# Predictions of a model fitted to DFT for real and hypothetical materials

PdNb [#123], (101) surface plane
functional: ML-r2SCAN
work function: 4.54 eV

Pd6Ni6Co39Al2Y3 [#13], (110) surface plane
functional: ML-r2SCAN
work function: 4.24 eV

YbAu [Pnma], (100) surface
functional: ML-r2SCAN
work function: 3.24 eV

GaZn2Ir3 [#164], (11-20) surface plane
functional: ML-r2SCAN
work function: 5.02 eV

GaTi13B [#3], (012) surface plane
functional: ML-r2SCAN
work function: 3.73 eV

Tc5Ge3 [#193], (0001) surface plane
functional: ML-r2SCAN
work function: 4.27 eV

ScTi14FeC15H [I-4m2], (116) surface
functional: ML-r2SCAN
work function: 4.23 eV

Te3IrWSe [P1], (101) surface
functional: ML-r2SCAN
work function: 4.76 eV

CuCa3Sr [#11], (10-1) surface plane
functional: ML-r2SCAN
work function: 2.70 eV

Bi4Pd3Rh2 [#194], (10-11) surface plane
functional: ML-r²SCAN+rVV10
work function: 4.36 eV

Au28Ag7Ni2La15 [#6], (103) surface plane
functional: ML-PBEsol
work function: 3.47 eV

AuZr5Sb3 [#193], (0001) surface plane
functional: ML-r2SCAN
work function: 3.35 eV

Ti3W2Ge4 [#164], (10-11) surface plane
functional: ML-r2SCAN
work function: 4.09 eV

USc2O3 [#164], (10-11) surface plane
functional: ML-r2SCAN
work function: 2.76 eV

Mo2BiBa2S5 [#12], (31-1) surface plane
functional: ML-r2SCAN
work function: 3.40 eV

Rh4FeZnNbMg [#123], (110) surface plane
functional: ML-r2SCAN
work function: 4.47 eV